## VNi2Ga on AlGaSb2(001)
ML-DFT (r2SCAN) results
interface energy: 0.67 J/m²

## RhSn2/GaSb (110) metal-semiconductor junction
ML-DFT (r2SCAN) results
interface energy: 0.65 J/m²

## CrSi/4H-SiC (0001) metal-semiconductor junction
ML-DFT (r2SCAN) results
interface energy: 2.29 J/m²

## Ti5Sn3 on BeTe(110)
ML-DFT (r2SCAN) results
interface energy: 0.44 J/m²

## ScAu/SiGe (100) metal-semiconductor junction
ML-DFT (r2SCAN) results
interface energy: 0.27 J/m²

## Mo/GaN (000-1) metal-semiconductor junction
ML-DFT (r2SCAN) results
interface energy: 1.54 J/m²

## TiAl2/AlSb (110) metal-semiconductor junction
ML-DFT (r2SCAN) results
interface energy: 1.23 J/m²

## TiH2/CdSe (0001) metal-semiconductor junction
ML-DFT (r2SCAN) results
interface energy: 0.24 J/m²